Surrogate-model predictions

Calculations on C interstitial migration in ZnSe (2+ charge state) with surrogate r²SCAN yield a migration barrier of 0.83 eV. Calculations on the S–vacancy pair moving on the P sublattice in InP (2- charge state) with ML-predicted r²SCAN yield a migration barrier of 2.35 eV. Calculations on the Li(i)–Li(i) center in Si with ML-predicted HSE06 yield a pair binding energy (positive means attraction) for (Li(i)–Li(i))[+2] from Li(i)[+1] + Li(i)[+1] of -0.39 eV. Calculations on the As(Si)–Hf(Si) center in alpha-quartz SiO2 with ML-predicted HSE06 yield a pair binding energy (positive means attraction) for neutral defects of 0.35 eV.